Output of a DFT surrogate for known or invented materials (not first-principles results).

We ran ML-r2SCAN+rVV10 on the ZnTiO$_{3}$ (0001) (ilmenite type)/Tl (0001) interface (remark: this method failed a lab check) and found that its work of separation is 0.7 J m-2. We ran ML-r2SCAN+rVV10 on the LaInO$_{3}$ (001) (orthorhombic perovskite type)/TiAl (101) interface (remark: this method failed a lab check) and found that its work of separation is 2.8 J m-2. We ran ML-r2SCAN+rVV10 on Cu(001) on Pd-ended PdCoO2(0001) (delafossite structure) (remark: this method failed a lab check) and found that its work of separation is 4.2 J m-2. When the MgCO$_{3}$ (10−14) (calcite type)/Os (0001) interface is calculated with ML-r2SCAN+rVV10 (remark: this method failed a lab check), the work of separation is 0.6 J m-2. When the SrO (001) (rock salt type)/Na (110) interface is calculated with ML-r2SCAN+rVV10 (remark: this method failed a lab check), the work of separation is 0.4 J m-2. We ran ML-r2SCAN+rVV10 on the Sr-terminated SrZrO$_{3}$ (101) (orthorhombic perovskite type)/CuAu (101) interface (remark: this method failed a lab check) and found that its work of separation is 1.0 J m-2. We ran ML-r2SCAN+rVV10 on the Mo$_{2}$N (100) (anti-anatase type)/Ba (110) interface (remark: this method failed a lab check) and found that its work of separation is 1.7 J m-2. When the ZrO$_{2}$ (110) (polar orthorhombic hafnia structure)/Na (110) interface is calculated with ML-r2SCAN+rVV10 (remark: this method failed a lab check), the work of separation is 1.0 J m-2. We ran ML-r2SCAN+rVV10 on the SrO (110) (rock salt type)/Cu (001) interface (remark: this method failed a lab check) and found that its work of separation is 1.4 J m-2. We ran ML-r2SCAN+rVV10 on the B$_{2}$O$_{3}$ (01−11) (trigonal boria type)/Ru (0001) interface (remark: this method failed a lab check) and found that its work of separation is 0.6 J m-2. When TiAl(101) on LiYF4(112) (scheelite structure) is calculated with ML-r2SCAN+rVV10 (remark: this method failed a lab check), the work of separation is 0.7 J m-2. When the Ti-terminated Ti$_{2}$SnC (0001) (211 MAX type)/Ir (111) interface is calculated with ML-r2SCAN+rVV10 (remark: this method failed a lab check), the work of separation is 6.3 J m-2. We ran ML-r2SCAN+rVV10 on W(110) on MgF2(110) (rutile structure) (remark: this method failed a lab check) and found that its work of separation is 0.7 J m-2. We ran ML-r2SCAN+rVV10 on the B-terminated Ta$_{2}$B (001) (CuAl2 type)/Ir (001) interface (remark: this method failed a lab check) and found that its work of separation is 5.9 J m-2. We ran ML-r2SCAN+rVV10 on CuZn(110) on Sc2Si2O7(111) (thortveitite structure) (remark: this method failed a lab check) and found that its work of separation is 0.7 J m-2. When the Sc-terminated ScB$_{2}$ (11−21) (aluminium diboride type)/Pt (111) interface is calculated with ML-r2SCAN+rVV10 (remark: this method failed a lab check), the work of separation is 4.0 J m-2.